Estimates, from a fitted model

# ML-estimated transverse sound speed [mm/μs]; ML-estimated formation enthalpy [eV/atom]
P0.25Ni3Ge0.75: 2.92 -0.33
Cr2.96Fe0.02O4: 4.25 -2.3
Ni4Sb9.45Sn2.55: 2.31 -0.21
C2GeZr3: 4.19 -1.0
Ca3Lu2(SiO4)3: 3.81 -3.6
LuNi0.95Co0.05Sb: 2.58 -0.9
Mn0.871Pb0.2Ag0.02Zn0.009Te: 1.69 -0.47
CTe: 1.90 0.67